Learned estimates of DFT results (not calculations):

With an ML model of the study of a defect (r2SCAN, against HSE06's band edges), we obtain for Pd_i in As3Mo2N3O9 (P2_1/c) (remark: further charges may be stable) a defect formation energy (DFE) with E_F at the center of the band gap, under defect-favoring growth conditions of 1.84 eV.
Calculations on PbTiO3/Ba0.5Ca0.5SnO3 on LSAT(001) with an ML model of a dielectric-dependent hybrid+SOC (remark: this method failed a lab check) yield a valence band discontinuity ΔE_v (positive if higher in the first layer) of 1.98 eV.
Calculations on LaNOSr (Pca2_1) (300 K) with ML-r2SCAN yield a phonon thermal conductivity of the isotopically pure crystal of 8.6 W/mK.
Calculations on Ru5SiY6 (Immm) with ML-r2SCAN yield a bare plasma frequency ω_pl of 4.03 eV.
Calculations on As5Nb2Sb3Sc12Te6 (P2/m) with ML-r2SCAN yield a bare plasma frequency ω_pl of 2.01 eV.
With ML-r2SCAN, we obtain for Cs4F12K2Sr3 (Pnma) a low-frequency dielectric constant of 8.6.
With ML-r2SCAN, we obtain for Tb2Pd2Sn (P4/mbm) a modulus of elasticity in shear of 35.8 GPa.
Calculations on BaNi2Si2 (Cmcm) with ML-r2SCAN yield a resistivity ρ at 300 K of 24.9 μΩ·cm.
Calculations on BaBrNSr (R3m) with ML-r2SCAN yield a hole eff. mass of 10.3 m_e.
Calculations on Tutton salt Rb2Cu(SO4)2·6H2O with ML-r2SCANh yield a low-frequency dielectric constant of 5.57.
Calculations on HoRh(100) on top of Bi2Te3(0001) with ML-r2SCAN+rVV10 with HSE06 band edges (remark: this method failed a lab check; 4f levels left out) yield an n-type barrier height of -0.52 eV.
With ML-r2SCAN, we obtain for the Ni host with Ca solute at T = 850 K a free energy of grain boundary segregation of -1.59 eV.
With ML-r2SCAN, we obtain for Ba6Tm2Al7GaO21 (P-4) (remark: 4f levels left out) an estimated bandgap energy of 4.42 eV.
Calculations on the interface between Gd3Si5 and N-terminated diamond(110) with ML-r2SCAN with HSE06 band edges (remark: this method failed a lab check; 4f levels left out) yield an n-type barrier height of 2.52 eV.
Calculations on Ir4Mn3Ni (P2_1/m) with ML-r2SCAN yield a resistivity ρ at 300 K of 32.3 μΩ·cm.
With an ML model of a learned potential, we obtain for amorphous germanium-antimony-tellurium-selenium (8 at.% Ge, 41 at.% Sb, 17 at.% Te and 34 at.% Se) a ρ of 5.45 g/cm3.